Surrogate-model predictions

zinc-blende GaAs [F-43m], Cl_As-Zn_Ga pair
functional: estimated HSE06
binding energy (positive if they attract) (Fermi level at the valence band's top): 1.01 eV

β-SiC, complex of I in place of one Si atom and Na at a C site
functional: ML-predicted HSE06
binding energy (positive if they attract) (between neutral defects): 3.35 eV

litharge-type SnO, H interstitial directly beside As on the Sn sublattice
functional: ML-estimated HSE06
binding energy of the +2 complex: 0.12 eV

germanium, nearest-neighbour configuration of the Cr_i defect and the N_Ge substitutional defect
functional: ML-estimated HSE06
binding energy (attraction positive) for N_Ge(0) + Cr_i(+1) → N_Ge–Cr_i(+1): 1.67 eV

monoclinic ZrO2, Ga_Zr-V_Zr complex
functional: ML-predicted HSE06
reaction energy gain for Ga_Zr(+1) + v_Zr(0) → Ga_Zr–v_Zr(+1): 1.22 eV

wurtzite BeO, C_Be-Li_Be complex
functional: ML-estimated HSE06
binding energy (positive if they attract) (C_Be(0) + Li_Be(-1) → C_Be–Li_Be(-1)): 0.46 eV

Hf0.5Zr0.5O2 in hafnia's polar orthorhombic form, with Hf and Zr in alternate (001) planes, P on O's site next to Si on Zr's site
functional: ML-HSE06
binding energy (positive if they attract) (Fermi level at the host's own trapped hole's level): 2.22 eV

rhombohedral LaAlO3, Mg on Al's site next to Si on La's site
functional: ML-predicted HSE06
binding energy (positive if they attract) (Mg_Al(+1) + Si_La(+2) → Mg_Al–Si_La(+3)): 0.71 eV

o-HfO2 [Pca21], W on Hf's site next to W on Hf's site
functional: ML-HSE06
energy lowering upon pairing, W_Hf(0) + W_Hf(0) → W_Hf–W_Hf(0): 0.23 eV

zinc-blende SiGe, single Sb atom replacing Si immediately neighbouring the Sc_Si substitutional defect, an ordered alloy
functional: ML-estimated HSE06
pair binding energy for a Fermi level at mid-gap: 0.22 eV

anatase TiO2, Cl_O substitution next to Ge at a Ti site
functional: estimated HSE06
neutral-state association energy: 0.2 eV

MgO [Fm-3m], nearest-neighbor pair of interstitial Li and Sc on the Mg site
functional: ML-predicted HSE06
binding energy in the neutral charge state: 0.55 eV

tetragonal SrTiO3 [I4/mcm], Be_Sr-Ge_Sr complex
functional: ML-predicted HSE06
energy released by the reaction Be_Sr(0) + Ge_Sr(-2) → Be_Sr–Ge_Sr(-2): 0.3 eV

θ-Al2O3, Hf_Al-Sc_Al pair
functional: ML-estimated HSE06
binding energy evaluated at the valence band's top: 0.04 eV

alpha-quartz SiO2, Sc-on-Si substitution with As substituting for O as its nearest neighbour
functional: surrogate HSE06
defect-pair binding energy for As_O(+2) + Sc_Si(+1) → As_O–Sc_Si(+3): 5.48 eV

wurtzite GaN, interstitial Cr next to interstitial Cu
functional: ML-HSE06
energy released by the reaction Cr_i(+1) + Cu_i(+1) → Cr_i–Cu_i(+2): 0.13 eV